Mg4Ge2S3 [I4_1/amd]
functional: ML-r2SCAN+rVV10
crystal binding energy relative to isolated atoms: 3.77 eV atom⁻¹

BaZn2GaSi [I4mm]
functional: ML-DFT-r2SCAN
crystal binding energy relative to isolated atoms: 2.89 eV atom⁻¹

ZrTi3C2 [R-3m]
functional: ML-DFT-r2SCAN
crystal binding energy relative to isolated atoms: 6.58 eV atom⁻¹

Ti(CO3)2 [Cmcm]
functional: ML-r2SCAN+rVV10
crystal binding energy relative to isolated atoms: 6.17 eV atom⁻¹

Hf(GeO3)2 [P2_1/c]
functional: ML-DFT-r2SCAN
crystal binding energy relative to isolated atoms: 5.90 eV atom⁻¹

ScAl4NiB12 [Pmmm]
functional: ML-DFT-r2SCAN
crystal binding energy relative to isolated atoms: 5.63 eV atom⁻¹

Rb3Al3Sn4Os [Cmc2_1]
functional: ML-r2SCAN+rVV10
crystal binding energy relative to isolated atoms: 3.37 eV atom⁻¹

W3Mo3Al2 [I4/mmm]
functional: ML-DFT-r2SCAN
crystal binding energy relative to isolated atoms: 6.11 eV atom⁻¹